Surrogate-model predictions

[ML-estimated HSE06] rhombohedral perovskite LaAlO3, first-neighbour pair formed by substitutional Re on the Al site and a single Ba atom replacing La: binding energy (attraction positive) for Ba_La(-1) + Re_Al(+4) → Ba_La–Re_Al(+3) = 0.6 eV
[surrogate HSE06] sapphire (Al2O3), Te on O's site next to W on Al's site: stabilization energy of the pair in Te_O(0) + W_Al(-1) → Te_O–W_Al(-1) = 1.11 eV